Rough figures, taken from calculations and perturbed at random

* monoclinic HfO2 (P21/c), substitutional Sc on the Hf sublattice paired with Sc at a Hf site: approximate HSE06 (remark: the host may rearrange around Sc_Hf–Sc_Hf(+1); the host may rearrange around Sc_Hf(+1)) binding energy of the pair in charge state +1 1.38 eV
* alpha-Al2O3 (R-3c), interstitial Cu atom immediately neighbouring one N atom in place of a host O atom: approximate HSE06 (remark: the host may rearrange around N_O–Cu_i(-2)) transition level above valence band (0/-2) 7.69 eV
* SiC, interstitial Be atoms with charge +2, 3C: approximate HSE06 activation energy for migration (in all three dimensions) 2.89 eV
* wurtzite GaN (P63mc), Ca on Ga's site next to a vacancy of N: approximate HSE06 binding energy associated with Ca_Ga(0) + v_N(+2) → Ca_Ga–v_N(+2) 2.54 eV